Neural-network predictions for known or invented materials.

[ML-RPBE] CoPdSc5(112) slab (space group P4/mmm): RPBE-calculated nitrogen adsorption energy ΔE_N* = -2.7 eV
[an ML model of the study of adsorption in HSE06+D4 (starting from r²SCAN's structures)] MoPt2V(111) slab (space group I-43d): ΔE_H* (HSE06+D4) = -0.9 eV
[ML-RPBE] PdS8W4(21-30) slab (space group P63mc): RPBE-calculated oxygen adsorption energy ΔE_O* = 0.1 eV
[an ML model of the study of adsorption in HSE06+D4 (starting from r²SCAN's structures)] ordered Zr0.5Ti0.5O2(100) slab (space group I41md): ΔE_ads(H2O) at the HSE06-D4 level = -1.1 eV
[an ML model of the study of adsorption in HSE06+D4 (starting from r²SCAN's structures)] LaCu4Al6 (space group P-6m2), (0001) surface: ΔE_H* (HSE06+D4) = -0.7 eV
[ML-r²SCAN] MnZn(101) slab (space group I4/mcm): r2SCAN-calculated oxygen adsorption energy ΔE_O = -0.8 eV
[an ML model of the study of adsorption in HSE06+D4 (starting from r²SCAN's structures)] IrPdSi(111) slab (space group F-43m): ΔE_ads(CH3) at the HSE06-D4 level = 0.4 eV
[an ML model of the study of adsorption in HSE06 (starting from r²SCAN's structures)] B5FeIr8Mo2(151) slab (space group Cmmm): H adsorption energy (HSE06) = -0.9 eV